The following values are all machine-learning estimates of the named functional's results, rather than calculations or measurements. Some random noise has been added.

Checked the ML-predicted r2SCAN relaxed separation work (lower of the values for leaving the impurity on the film or on the substrate) for the interface between Ru(0001) and tugarinovite-type MoO2(100) containing 3/4 ML of S (remark: not checked against measurements) and got 0.2 J/m2.
Note that the ML-predicted HSE06 association energy (energy released on pairing, with all species neutral) for N at a site normally held by Ge immediately neighbouring Te on a host lattice site in germanium is 2.3 eV.
The ML-predicted HSE06 number for the pair binding energy (energy of the isolated neutral defects minus that of the neutral pair) of the As_Ge substitutional defect and W on the Ge sublattice in adjacent positions in the SiGe, ordered as zinc blende (the real alloy is random) lattice is 1.0 eV.
If ML-predicted r2SCAN is used for Fe(110) in contact with MoB(112) (α-MoB structure) across an interface containing 5.2e14 Cl atoms per square centimetre (remark: not checked against measurements), the resulting impurity-modified work of separation is 0.67 J/m2.
Going by ML-predicted HSE06, the cluster binding energy (isolated neutral vacancy and dopants minus the neutral cluster) for a dopant-vacancy complex of composition B2TeV in Si should be about 4.4 eV.
The ML-predicted HSE06 functional places the pairwise binding energy for a defect pair in GaP (F-43m) with the Sc_i defect next to substitutional Mg on the Ga site (remark: all defects neutral) at 2.35 eV.
The ML-predicted HSE06 functional places the binding energy (energy released when two neutral defects form a neutral pair) for an extra Ta atom between lattice sites and interstitial Au side by side in bulk 2H-MoS2 at 0.3 eV.
Next is rutile SnO2 containing Al on the Sn sublattice and the Li interstitial as nearest neighbours, where ML-predicted HSE06 puts the binding energy (drop in energy from two distant neutral defects to one neutral pair) at 3.0 eV.
For the total cluster binding energy of the Sb2CV cluster in germanium (remark: all defects neutral), ML-predicted HSE06 yields about 3.1 eV.
For a pair of adjacent defects in AlAs (F-43m) comprising one C atom in place of a host Al atom and N at a site normally held by As, the neutral binding energy (referenced to the two isolated neutral defects, positive if pairing is favoured) at the ML-predicted HSE06 level of theory is 0.08 eV.
The binding energy (neutral pair relative to its separate neutral parts, positive if bound) for silicon containing a single Sc interstitial and the Mo-on-Si substitution as nearest neighbours, according to ML-predicted HSE06, is 2.3 eV.
Using ML-predicted HSE06, we find that the binding energy (drop in energy from two distant neutral defects to one neutral pair) for the nearest-neighbour pair of a single Cl atom replacing O and Ag at an interstitial site in anatase TiO2 is 0.2 eV.
The ML-predicted r2SCAN bulk-to-interface segregation energy for substitutional Al placed at the ErSb-on-Si(110) interface (remark: an idealized interface) is -0.64 eV.
ML-predicted r2SCAN+rVV10 film-substrate work of separation (including relaxation, with the impurity remaining on the surface where it is more stable) for a film of Ru(0001) on rock salt-type MgO(110) with Al at 0.60 monolayer coverage at the interface (remark: this method failed a lab check: a work of adhesion's change between two substrates): 3.0 J/m2.
When AlAs (F-43m) containing the Li interstitial and Te substituting for As as nearest neighbours is treated with ML-predicted HSE06, the defect-pair binding energy (all species neutral, positive for attraction) is 0.1 eV.
Going by ML-predicted HSE06, the binding energy (neutral pair relative to its separate neutral parts, positive if bound) for Zn at an interstitial site directly beside an empty Si lattice site in β-Si3N4 should be 8.74 eV.
Property: segregation energy per atom (most stable interface position minus a position inside the semiconductor); system: an interface between Ni3Ge and Si(111) containing Sn at a site normally held by Si (remark: an idealized interface); ML-predicted r2SCAN value: 0.2 eV.
For the relaxed separation work for a film of CuAu(101) on MoO2(-101) (tugarinovite structure) with 6.5 atoms of C per square nanometre at the interface (remark: this method has passed no lab check, and failed one on pairs that react), the ML-predicted r2SCAN+rVV10 value is 1.22 J/m².
